These calculated values have been blurred a little, so none is exact

{"compound": "monoclinic HfO2", "system": "complex of C on the O site and Sr on the Hf site", "method": "approximate HSE06", "remark": "the host may rearrange around C_O–Sr_Hf(+1)", "energy of the +2/+1 transition below the conduction band bottom [eV]": 2.69}